## hexagonal B₂Co₃Dy [#191]
ML-r2SCAN meta-GGA results
RMS Fermi velocity: 3.62 ×10⁵ m/s

## Ta2CuFeO6 [R3]
ML-r2SCAN+U shifted to the HSE06 gap results
refractive index n (λ → ∞): 2.35

## Rb4MgCl6 [R-3c]
ML-r2SCAN+rVV10 shifted to the HSE06 gap results
Abbe value: 51.5

## cubic CuMn₄Te₈ [#216]
ML-r2SCAN meta-GGA results
reflectivity (633 nm): 41.9 %

## monoclinic Ca₄GaIr [#15]
ML-r2SCAN meta-GGA results
logarithmic derivative of the magnetic moment with respect to volume: 0.23

## orthorhombic Ba₂InSe₅Y [#36]
ML-r2SCAN meta-GGA results
energy of the next conduction band above the lowest one: 0.44 eV

## orthorhombic AgB₂₄Co₃₅Hf₁₂ [#65]
ML-r2SCAN meta-GGA results
modulus of the electron spin polarization P(EF): 0.8 %

## orthorhombic GaLiSe₂ [#33]
ML-r2SCAN meta-GGA results
estimated direct band gap: 2.79 eV

## MgMnScO4 [P2/m]
ML-r2SCAN+U and HSE06 results
below-gap reflectance: 0.109

## tetragonal AlCo₄Pt₅ [#123]
ML-r2SCAN meta-GGA results
imaginary part of the dielectric constant due to interband transitions at 1.5 eV: 29.3

## tetragonal CaLa₂Mn₂ [#127]
ML-r2SCAN meta-GGA results
bulk/shear modulus ratio: 1.73

## monoclinic Ag₃Ga₂In₇ [#10]
ML-r2SCAN meta-GGA results
VLT (10 nm film): 15.2 %